interface of In₀.₅₆₂₅Al₀.₁₈₇₅Ga₀.₂₅As with In₀.₁₈₇₅Al₀.₈₁₂₅As₀.₇₅Sb₀.₂₅, strained to InP (001) | ML-HSE06 + SOC (remark: this method failed a lab check) | band offset VBM(In₀.₅₆₂₅Al₀.₁₈₇₅Ga₀.₂₅As) − VBM(In₀.₁₈₇₅Al₀.₈₁₂₅As₀.₇₅Sb₀.₂₅) 0.02 eV
In0.0625Al0.0625Ga0.875As/Al0.0625Ga0.9375As0.625Sb0.375 on GaAs(110) | ML-HSE06 + SOC (remark: this method failed a lab check) | band offset VBM(In₀.₀₆₂₅Al₀.₀₆₂₅Ga₀.₈₇₅As) − VBM(Al₀.₀₆₂₅Ga₀.₉₃₇₅As₀.₆₂₅Sb₀.₃₇₅) -0.54 eV
interface of ZnCdSe (Zn fraction 0.1875) with AlGaSb (Al fraction 0.875), strained to InP (001) | ML-HSE06 + SOC (remark: this method failed a lab check) | band offset VBM(Zn₀.₁₈₇₅Cd₀.₈₁₂₅Se) − VBM(Al₀.₈₇₅Ga₀.₁₂₅Sb) -1.38 eV
interface of SiGe (Ge fraction 0.4375) with GeSn (Sn fraction 0.03125), strained to Si₀.₃₇₅Ge₀.₆₂₅ (001) | ML-HSE06 + SOC (remark: this method failed a lab check) | band offset VBM(Si₀.₅₆₂₅Ge₀.₄₃₇₅) − VBM(Ge₀.₉₆₈₇₅Sn₀.₀₃₁₂₅) -0.59 eV
AlSb/AlAs0.375Sb0.625 on GaSb(001) | ML-HSE06 + SOC (remark: this method failed a lab check) | band offset VBM(AlSb) − VBM(AlAs₀.₃₇₅Sb₀.₆₂₅) 0.13 eV
Si/Si0.46875Ge0.53125 on Ge(001) | ML-HSE06 + SOC (remark: this method failed a lab check) | band offset VBM(Si) − VBM(Si₀.₄₆₈₇₅Ge₀.₅₃₁₂₅) -0.25 eV
interface of Al₀.₃₁₂₅Ga₀.₆₈₇₅As₀.₂₅Sb₀.₇₅ with AlSb, strained to GaSb (001) | ML-HSE06 + SOC (remark: this method failed a lab check) | band offset VBM(Al₀.₃₁₂₅Ga₀.₆₈₇₅As₀.₂₅Sb₀.₇₅) − VBM(AlSb) 0.25 eV
interface of InAsP (P fraction 0.9375) with Hg₀.₁₈₇₅Cd₀.₅Mg₀.₃₁₂₅Se, strained to ZnS₀.₃₁₂₅Te₀.₆₈₇₅ (001) | ML-HSE06 + SOC (remark: this method failed a lab check) | band offset VBM(InAs₀.₀₆₂₅P₀.₉₃₇₅) − VBM(Hg₀.₁₈₇₅Cd₀.₅Mg₀.₃₁₂₅Se) 0.42 eV